ML estimates for materials that may not exist (not simulated directly).

With ML-HSE06, we obtain for Se on Sb's site in Sb2TeSe2 (R3m) (remark: further charges may be stable) a transition level above valence band (0/-1) of 0.22 eV.